| Crystal | Space group | Case | Theory | Remark | Valence band maximum below the vacuum level [eV] |
|---|---|---|---|---|---|
| Cu3PSe2S2 | Pc | (110) surface, from the bulk band edges | ML-r2SCAN meta-GGA | - | 4.92 |
| (001)-oriented GeLaAgSe<sub>2</sub>S surface | Cmcm | from the bulk band edges | ML-HSE06 hybrid DFT | - | 5.45 |
| Mo3F8 | P21/c | (010) surface, from the bulk band edges | ML-r2SCAN+rVV10 | - | 6.29 |
| Sm4Ti3O12 | R-3 | (0001) surface, from the bulk band edges | ML-HSE06 hybrid DFT | 4f levels left out | 6.58 |